Estimates, from a fitted model

For each compound: ML-estimated phonon thermal conductivity [W/(m K)]; ML-estimated maximum zone-centre phonon frequency [cm⁻¹]; ML-estimated formation enthalpy [eV/atom]
CoSi$_{0.96}$Ge$_{0.04}$ | 8.2 437 -0.47
IrIAs$_6$ | 4.11 300 -0.29
Dy0.91Fe3.84Ru0.16Sb11.97 (Im-3) | 1.18 260 -0.20
TiTeS | 3.72 356 -1.13
BaZn$_2$Sb$_2$As$_2$P$_2$ | 1.92 351 -0.42
YbMg$_2$P$_2$ | 4.67 322 -1.14
Cu3ZnP7 | 3.89 469 -0.22
La$_3$MgGaS$_7$ | 1.30 414 -2.03
Ba$_5$In$_2$Sb$_6$ (Pbam) | 0.75 162 -0.96
ErIn6S8 | 1.56 318 -0.92
TaFeSn | 5.9 256 -0.08
OsAg$_3$ | 3.25 194 0.38
Nb$_{0.817}$Zr$_{0.043}$NiSb | 3.79 272 -0.40
Sr$_{0.735}$Ca$_{0.245}$Fe$_4$Sb$_{12.08}$ | 1.57 250 -0.20
Cu$_{0.01}$Bi$_2$TeSe$_{1.92}$S$_{0.08}$ | 0.68 181 -0.26
Sr$_5$Ga$_2$Sb$_6$ | 0.96 199 -0.90